Surrogate-model predictions

Crystal, Functional, Remark, Work per unit area to separate the interface into two free surfaces [J/m²]
arsenic trisulfide (010) [P21/c] with a HoRh(110) [Pm-3m] overlayer, estimated r²SCAN+rVV10, this method failed a lab check: work of separation, 2.18